compound & symmetry & case & method & remark & result \\
\hline
intermetallic Cs4La2AgAu5 & Cm, monoclinic & - & ML-r²SCAN & - & D(EF) 0.537 per eV per atom \\
zircon-type ZrSiO4(100)–TiN(001) interface & - & - & ML-r2SCAN+rVV10 & - & equilibrium interfacial distance d0 2.04 Å \\
C22H28VN6O10S2 & P-1, triclinic & - & ML-r2SCAN+rVV10 & - & energy separation to the next conduction band of the same spin 0.15 eV \\
intermetallic NiHfZn & P4/nmm, tetragonal & - & ML-r²SCAN & - & density of states at the Fermi energy 0.505 per eV per atom \\
SrCoBi3TeO10 & P42nm, tetragonal & at 300 K & ML-r2SCAN+U & - & frequency below which phonons contribute 50% of κL 43.9 cm⁻¹ \\
Ce2ZnGeO6 & R3, rhombohedral & - & ML-r2SCAN+SOC & - & Eg (r2SCAN+SOC) 0.88 eV \\
I4/mmm Gd2BiO2(001)/Fm-3m CaO(100) interface & - & - & ML-r2SCAN+rVV10 with HSE06 band edges & this method failed a lab check; 4f levels left out & φBp 3.34 eV \\
Si1−xGex (x = 0.875)/InxAl1−xP (x = 0.625) heterojunction, strained to Ge (110) & - & - & ML-HSE06+SOC & - & predicted energy gap of Si0.125Ge0.875 0.78 eV \\
aluminum gallium copper nitride Al3GaCu6N8 & P-3m1, trigonal & - & ML-r²SCAN & - & real dielectric function ε1(633 nm) 1.4 \\
radium magnesium tungsten oxide Ra2MgWO6 & Fm-3m, cubic & point defect V_W, in the growth that favours it most & ML-r2SCAN with HSE06 band edges & further charges may be stable & energy of formation for net charge -1 with the electron chemical potential at the VBM 8.60 eV \\
cobalt zinc telluride Co3ZnTe4 & P-43m, cubic & - & ML-r²SCAN & - & width of the largest phonon bandgap 17 cm⁻¹ \\
calcium neodymium titanium oxide CaNd2TiO6 & R-3, rhombohedral & - & ML-r²SCAN & - & constant-volume specific heat (Cv, 298 K) 0.423 J/g·K \\
Ba3Y3TmSn6Pt6 & P1, triclinic & - & ML-r²SCAN & - & real dielectric function ε1(633 nm) 3.5 \\
LiIn5CuGe2Te2P7 & P-1, triclinic & at 300 K & ML-r2SCAN+rVV10 & - & κph ∥ c 5.0 W/mK \\
zirconium molybdenum nitride ZrMo3N & P4/mmm, tetragonal & - & ML-r²SCAN & - & V/N 14.5 Å³ per atom \\
CsTl7Cr8Se16 & R-3m & - & ML-r2SCAN+rVV10 & - & width of the largest phonon bandgap 15 cm⁻¹ \\